Estimated by a model fitted to DFT

| Compound | Case | Functional | Binding energy (positive if they attract) (between neutral defects) [eV] |
|---|---|---|---|
| monoclinic HfO2 | C on Hf's site next to Ta on Hf's site | ML-estimated HSE06 | 0.96 |